| crystal | symmetry | method | result |
|---|---|---|---|
| trigonal PtS2 (0001)/rhombohedral RhF3 (11-20) interface | - | ML-r2SCAN+rVV10 | interface dipole -2.0 eV |
| tetragonal SnCrCdO6 | I4/mmm | ML-r2SCAN | highest phonon frequency 831 cm-1 |